Estimates, from a fitted model

Panel (b): Dy5Si4Pd2 (Pbam), room-temperature ML-estimated volume per atom 20.9 Å³/atom.

Answer: the room-temperature ML-estimated volume per atom of ZrAs1.4Se0.47Te0.03 is 19.73 Å³ per atom.

The tabulated ML-estimated volume per atom of Be2CaKB2O6Cl is 12.52 Å³.

Worth remembering: Al5ZnCeO10 has an ML-estimated average volume per atom of 10.8 Å³.

Inset: K2Dy3; ML-estimated atomic volume Ω = 45.8 Å³ per atom.

La4Se3N2 possesses an ML-estimated volume per atom of 25 Å^3.

What's the ML-estimated atomic volume of Hg5Mg2BaTe8? It's 34.5 Å³.

Zn4TeNi4Cl2F18 has a room-temperature ML-estimated mean atomic volume of 13.7 Å^3.

Likewise, Ba0.92Eu0.08ZrO3 possesses an ML-estimated volume per atom of 14.97 Å³ per atom.

Here we consider CeP2Br2O8 (space group Imma), which has an ML-estimated volume per atom of 18.07 Å^3.

entry: Sr3Al0.6Ga0.4Ir2O8.5 | ML-estimated average volume per atom | 11.67 Å³

-- ML-estimated average volume per atom of AlK3Na6Sb4 is 32.8 Å³